* HfGeF6 (R3): ML-HSE estimated smallest direct gap 6.74 eV
* C30H30F8O6 (P-1): ML-HSE estimated smallest direct gap 3.79 eV
* Na2Hf3Ag4Ge2PbS12 (I-42m): ML-r²SCAN estimated smallest direct gap 1.66 eV
* K2PaF7 (C2/c): ML-HSE estimated smallest direct gap 6.19 eV
* Zn3BeTe4 (I-42m): ML-HSE estimated smallest direct gap 2.78 eV
* Be2Zn2Te3Se (I-42d): ML-HSE estimated smallest direct gap 2.77 eV
* Li2NpMo2O10 (P-1): ML-HSE estimated smallest direct gap 4.05 eV
* NH4MnI3 (R3): ML-r²SCAN estimated smallest direct gap 3.11 eV